Compound; Method; Interfacial energy σ [J/m2]
W2B on AlGaN2(0001); ML-DFT-r2SCAN; 2.61
film of RhGa on Ga2AsP(001); ML-DFT-r2SCAN; 1.05
film of NiAl on CdSe(10-10); ML-DFT-r2SCAN; 1.21
film of Rh2P on Ge(110); ML-DFT-r2SCAN; 0.69
film of CaMg2 on AlN(0001); ML-DFT-r2SCAN; 1.41
film of LuSi on AlGaSb2(001); ML-DFT-r2SCAN; 0.42
film of VSn2 on CdSe(0001); ML-DFT-r2SCAN; 0.37
film of NbH2 on InP(001); ML-DFT-r2SCAN; 0.74
film of ScNi2Ga on c-BN(001); ML-DFT-r2SCAN; 3.18
film of Nb3Rh on ZnO(000-1); ML-DFT-r2SCAN; -1.35
film of Y3Au2 on GaN(0001); ML-DFT-r2SCAN; 0.11
film of CaSi on α-Ga2O3(11-20); ML-DFT-r2SCAN; -4.16
film of YTe on BP(001); ML-DFT-r2SCAN; 0.40
film of Ni2P on AlN(000-1); ML-DFT-r2SCAN; 1.78
FeZn13 on O-terminated diamond(001); ML-DFT-r2SCAN; -2.19
film of AuPb2 on BeTe(110); ML-DFT-r2SCAN; 0.48
Zr2Ga on InP(001); ML-DFT-r2SCAN; -0.79
film of Nb6C5 on Si(001), with Li segregated at the interface; ML-DFT-r2SCAN; 1.09
film of ZrAl3 on BP(110); ML-DFT-r2SCAN; 1.67
film of TiAl on Cd2SeTe(001); ML-DFT-r2SCAN; 0.28
film of YGe on 6H-SiC(0001); ML-DFT-r2SCAN; 1.85
ZrGe2 on InAlP2(001); ML-DFT-r2SCAN; -0.08
film of Y5Sn3 on Si(001), with Cl segregated at the interface; ML-DFT-r2SCAN; -0.40
TaAl3 on InGaAs2(110); ML-DFT-r2SCAN; 1.21